# Surrogate-model predictions for materials that may not exist

When MnFe3Ti2(PO4)6 (space group P1, No. 1) is calculated with ML-HSE06, the estimated bandgap energy is 1.98 eV.
When Al2SeS2 (space group Cc, No. 9) is calculated with ML-HSE06, the estimated bandgap energy is 3.52 eV.
We ran ML-HSE06 on NbBrF3 (space group C2/m, No. 12) and found that its estimated bandgap energy is 2.29 eV.
When WSeS4O16 (space group P1) is calculated with ML-HSE06, the estimated bandgap energy is 3.32 eV.
When C13H18ClNO2 (space group P-1) is calculated with ML-HSE06, the estimated bandgap energy is 4.24 eV.
When EuYV2O8 (space group I-4m2, No. 119) is calculated with ML-HSE06, the estimated bandgap energy is 3.41 eV.
We ran ML-DD-r²SCANH with spin-orbit coupling on Mo3TeO12 (space group P1, No. 1) and found that its estimated bandgap energy is 3.52 eV.
We ran ML-HSE06 on Ru2OI8 (space group C2/m, No. 12) and found that its estimated bandgap energy is 0.51 eV.
When Na2CoP (space group Cmcm, No. 63) is calculated with ML-HSE06, the estimated bandgap energy is 0.59 eV.
When Ag4FeLi8 (space group C2/m, No. 12) is calculated with ML-HSE06, the estimated bandgap energy is 0.00 eV.
We ran ML-HSE06 on NaMn(HSO4)(SO4)·2H2O (space group P1) and found that its estimated bandgap energy is 6.00 eV.
When C3H4N6O (space group P2_1/c, No. 14) is calculated with ML-HSE06, the estimated bandgap energy is 4.15 eV.
We ran ML-HSE06 on C7H3AgN2O2S (space group P21/c) and found that its estimated bandgap energy is 2.94 eV.
When Na2LiIrCl6 (space group P-3m1, No. 164) is calculated with ML-HSE06, the estimated bandgap energy is 3.62 eV.
We ran ML-HSE06 on BaNb2O3(AsO4)2 (space group R-3c, No. 167) and found that its estimated bandgap energy is 4.11 eV.
We ran ML-HSE06 on LaBiO (space group P21/m) and found that its estimated bandgap energy is 0.00 eV.